- Mg3Rh3In (Cmmm), (010) surface: ML-LDA surface energy 1.44 J/m²